Surrogate-model predictions

Fm-3m Al(100) on R3m InSe(0001)
functional: estimated r2SCAN+rVV10
remark: this method failed a lab check: work of separation
work of separation per unit area: 0.3 J m⁻²

La-terminated La2SiO5(010) covered by Ru(0001)
functional: estimated r2SCAN+rVV10
remark: this method failed a lab check: a work of adhesion's change between two substrates
interface separation energy: 1.1 J m⁻²

orthorhombic Ba3P4(010) covered by Cu3Au-type PaIr3(110)
functional: estimated r2SCAN+rVV10
remark: this method failed a lab check: work of separation
work of separation per unit area: 3.2 J m⁻²

rhombohedral Sb2Te2Se(0001) covered by hexagonal Co(10-10)
functional: estimated r2SCAN+rVV10
remark: this method failed a lab check: work of separation
work of separation per unit area: 1.3 J m⁻²

I4/mmm Pt2Si(101) on R-3m RbSmO2(10-14)
functional: estimated r2SCAN+rVV10
remark: this method failed a lab check: work of separation
work of separation per unit area: 1.1 J m⁻²

pyrite-type PdAs2(100) covered by cubic Fe4N(100)
functional: estimated r2SCAN+rVV10
work of separation per unit area: 3.1 J m⁻²

tetragonal AgInSe2(103) covered by hexagonal Mg(10-11)
functional: estimated r2SCAN+rVV10
remark: this method failed a lab check: work of separation
work of separation per unit area: 1.4 J m⁻²

chalcopyrite CaGeN2(110) covered by hexagonal NiSb(10-10)
functional: estimated r2SCAN+rVV10
remark: this method failed a lab check: work of separation
work of separation per unit area: 1 J m⁻²

CrB-type TaB(001) covered by rock-salt NdTe(100)
functional: estimated r2SCAN+rVV10
work of separation per unit area: 2.2 J m⁻²

tetragonal CaHI(001) covered by cubic ScS(100)
functional: estimated r2SCAN+rVV10
remark: this method failed a lab check: work of separation
work of separation per unit area: 0.2 J m⁻²

tetragonal CoGa3(111) covered by orthorhombic PtGe(101)
functional: estimated r2SCAN+rVV10
work of separation per unit area: 2.3 J m⁻²

orthorhombic Ag2BaSnS4(010) covered by orthorhombic IrGe(001)
functional: estimated r2SCAN+rVV10
remark: this method failed a lab check: work of separation
work of separation per unit area: 1 J m⁻²

cubic TmAu(100) covered by tetragonal WSi2(001)
functional: estimated r2SCAN+rVV10
work of separation per unit area: 3.8 J m⁻²

cubic PbSe(111) covered by tetragonal SrAu2O4(110)
functional: estimated r2SCAN+rVV10
work of separation per unit area: 1.4 J m⁻²

orthorhombic RuGa2(001) covered by orthorhombic AlGaN2(010) [wurtzite (10-10)]
functional: estimated r2SCAN+rVV10
work of separation per unit area: 2 J m⁻²

Fm-3m ScSb(100) on Fm-3m HfN(100)
functional: estimated r2SCAN+rVV10
work of separation per unit area: 1.4 J m⁻²